Rough figures, taken from calculations and perturbed at random

## ordered zinc-blende Si0.5Ge0.5, Cr(i) migration, q = +1, unpaired electrons: 5
approximate DFT-r2SCAN results
migration barrier for 3D diffusion: 0.86 eV

## ZnTe, diffusion of the Al(Zn)-V(Zn) complex, q = -1
approximate DFT-r2SCAN results
migration barrier for 3D diffusion: 1.97 eV

## rhombohedral LiTaO3, C(i) migration, q = -2
approximate DFT-r2SCAN results
remark: The lowest form's or the saddle's largest moves, in the smaller cell and then in HSE06, add up to over 0.8 Å, so HSE06's value is less sure
migration barrier for 3D diffusion: 0.7 eV

## InP, Na(i) migration, q = +1
approximate DFT-HSE06 results
migration barrier for 3D diffusion: 1.31 eV